Predictions of a model fitted to DFT for known or invented materials (not simulated directly):

## NaPbScS3 (P21/m)
ML-DFT-HSE06 results
predicted fundamental gap including spin–orbit effects: 2.10 eV